# Machine-learning estimates

ML-r2SCAN run on HfCo₃ (Pm3̄m, cubic), neutral Co vacancy (V_Co), under cobalt-rich conditions finished: defect formation energy = 1.2 eV
ML-r2SCAN run on Ag₂Cr₂SnS₆ (C2/m, monoclinic), neutral S vacancy (V_S), under sulfur-rich conditions finished: defect formation energy = 2.3 eV
ML-r2SCAN run on BaTi₄N₆ (Cmmm, orthorhombic), neutral N vacancy (V_N), under nitrogen-rich conditions finished: defect formation energy = 1.6 eV
ML-r2SCAN run on Zn₂Ga₃Sn (Cmcm, orthorhombic), neutral Zn vacancy (V_Zn), under zinc-rich conditions finished: defect formation energy = 0.3 eV
ML-r2SCAN run on FeAl (P4/mmm, tetragonal), neutral Fe vacancy (V_Fe), under iron-rich conditions finished: defect formation energy = 0.8 eV
ML-r2SCAN+rVV10 run on Sr₃Li₃LaTe₆Se₃ (P1̄, triclinic), neutral Te vacancy (V_Te), under tellurium-rich conditions finished: defect formation energy = 0.4 eV
ML-r2SCAN run on W2SnB2 (Pmmn), neutral Sn vacancy, Sn-rich finished: defect formation energy = 0.0 eV
ML-r2SCAN run on Ra3AlSb3 (Pnma), neutral Sb vacancy, Sb-rich finished: defect formation energy = 2.8 eV
ML-r2SCAN+rVV10 run on KBaAs (P63/mmc), neutral Ba vacancy, Ba-rich finished: defect formation energy = 3.3 eV
ML-r2SCAN run on NaIn(CO3)2 (R-3), neutral O vacancy, O-rich finished: defect formation energy = 4.4 eV
ML-r2SCAN run on HfNb₂C₂ (Immm, orthorhombic), neutral C vacancy (V_C), under carbon-rich conditions finished: defect formation energy = 2.7 eV
ML-r2SCAN+U run on Ca₄CrCoTe₂O₁₂ (P2₁/c, monoclinic), neutral Ca vacancy (V_Ca), under calcium-rich conditions finished: defect formation energy = 8.2 eV